Machine-learning estimates, not calculations

A nearest-neighbor F_O–Si_Zr pair in HZO [Pc] (chemically ordered alloy) was studied in surrogate DFT-HSE06 (remark: shallow levels aren't counted), where its (+/-) transition level above the valence band equals 4.94 eV.

A nearest-neighbor As_Si–Cu_i pair in 4H-silicon carbide was studied in ML-predicted DFT-HSE06 (remark: shallow levels aren't counted), where its (+/0) donor level above the valence band equals 2.12 eV.

A nearest-neighbor Lu_Ga–Mo_Ga pair in gallium phosphide was studied in ML-predicted DFT-HSE06 (remark: shallow levels aren't counted), where its (2+/+) double donor level above the valence band equals 0.32 eV.

Within surrogate DFT-HSE06, a nearest-neighbor Cl_C–P_C pair in carbon [Fd-3m] (remark: shallow levels aren't counted) is found to have a (0/-) acceptor level above the valence band of 3.36 eV.

Within estimated DFT-HSE06, a nearest-neighbor C_O–Cu_Zr pair in monoclinic zirconia (remark: shallow levels aren't counted) is found to have a (4-/5-) transition level above the valence band of 4.11 eV.

A nearest-neighbor Y_Ti–Be_i pair in anatase (titanium dioxide) was studied in estimated DFT-HSE06 (remark: shallow levels aren't counted), where its (2+/+) double donor level above the valence band equals 0.78 eV.

A nearest-neighbor Li_i–Li_i pair in germanium was studied in ML-DFT-HSE06 (remark: shallow levels aren't counted), where its (2+/0) transition level above the valence band equals 0.63 eV.

Within ML-DFT-HSE06, a nearest-neighbor S_N–Cr_i pair in aluminum nitride (remark: shallow levels aren't counted) is found to have a (+/0) donor level above the valence band of 4.74 eV.

Within ML-estimated DFT-HSE06, a nearest-neighbor La_Ga–Cl_i pair in CuAu-type GaInAs2 (chemically ordered alloy) (remark: shallow levels aren't counted) is found to have a (+/-) transition level above the valence band of 0.41 eV.

Within estimated DFT-HSE06, As on Hf's site next to Mg on Hf's site in monoclinic HfO2 [P21/c] (remark: shallow levels aren't counted) is found to have a (+/-) transition level above the valence band of 1.28 eV.

Within ML-DFT-HSE06, a nearest-neighbor S_O–Ti_In pair in bixbyite indium oxide (remark: shallow levels aren't counted) is found to have a (3+/+) transition level above the valence band of 1.35 eV.

A nearest-neighbor Te_Si–Cr_i pair in silicon was studied in estimated DFT-HSE06 (remark: shallow levels aren't counted), where its (2+/+) double donor level above the valence band equals 0.47 eV.

Within ML-DFT-HSE06, a nearest-neighbor C_O–S_O pair in C-type scandium oxide (remark: shallow levels aren't counted) is found to have a (0/2-) transition level above the valence band of 3.9 eV.

Within surrogate DFT-HSE06, a nearest-neighbor In_Hf–Zr_Hf pair in hafnium silicate [I41/amd] (remark: shallow levels aren't counted) is found to have a (-/2-) double acceptor level above the valence band of 6.46 eV.

A nearest-neighbor C_i–Cr_i pair in gallium nitride was studied in ML-DFT-HSE06 (remark: shallow levels aren't counted), where its (+/0) donor level above the valence band equals 2.46 eV.

Within surrogate DFT-HSE06, a nearest-neighbor Cu_i–Na_i pair in α-quartz silica [P3221] (remark: shallow levels aren't counted) is found to have a (2+/0) transition level above the valence band of 4.46 eV.